Estimates from a network trained on simulations for real and hypothetical materials (not simulated directly)

At the ML-r2SCAN level, Mn9AlIn2As9 in P21/c, #14 shows a static relative permittivity of 25.8.
According to ML-r2SCAN, the (113) face of Nb2Ta5Al13 in P4/mmm, #123 has a surface formation energy of 1.83 J m-2.
At the ML model of a dielectric-dependent hybrid + SOC level, Ba0.5Sr0.5TiO3/KNbO3 on SrTiO3(001) (remark: this method failed a lab check) shows a CBO (KNbO3 relative to Ba0.5Sr0.5TiO3) of -0.63 eV.
At the ML-r2SCAN+rVV10 level, the (100) face of La6IrSe5 in Pbcm, #57 shows a surface formation energy of 0.85 J m-2.
According to ML-r2SCAN+U, Mn9Te2SO24 in Cmc21, #36 (remark: without LO-TO splitting) has a maximum zone-center phonon frequency (no LO-TO splitting) of 983 cm-1.
At the ML-HSE06 level, P at the S position (P_S) in Ag2MoS4 in P-42m, #111 (remark: further charges may be stable) shows a (−/0) thermodynamic transition level above the valence band edge of 1.00 eV.
At the ML-r2SCAN+rVV10 with HSE06 band edges level, interstitial H in Ga2TeS2 in I41md (in the growth that favours it most) (remark: further charges may be stable) shows a formation energy ΔEf with the Fermi level at the center of the bandgap of 1.74 eV.
According to ML-r2SCAN, amorphous Ni62Y35Ta3 (remark: a learned potential made the glass; the modulus is about 15% above a fully relaxed glass's) has a modulus of elasticity of 68 GPa.
At the ML-r2SCAN level, the (110) face of Ca5MgZn2 in I4/mcm, #140 shows a surface formation energy of 0.63 J m-2.
At the ML-r2SCAN+rVV10 level, CrAu2(GeN)8·8H2O in P-1, #2 shows a CBM effective mass of 0.74 mₑ.
At the ML-r2SCAN level, MgCd4O5 in C2/m shows an ε∞ (r2SCAN) of 5.24.
At the ML-r2SCAN+U level, Zn2Ni3Mo2SeO14 in P2/c, #13 shows a CBM effective mass of 3.3 mₑ.
According to ML-r2SCAN+rVV10, Cs2Mg3TlSe6 in P42/m has an E_form of -1.18 eV per atom.
At the ML-HSE06 level, the (010) face of Co2IrO4 in Pnnm, #58 (from the bulk band edges) shows a VBM depth below vacuum of 5.92 eV.
At the ML-r2SCAN level, the (133) face of ThAu2Ga2 in Fddd, #70 shows a surface formation energy of 1.10 J m-2.
At the ML-r2SCAN level, Ga3Mg7Ru in C2/m, #12 shows a plasma energy of 3.94 eV.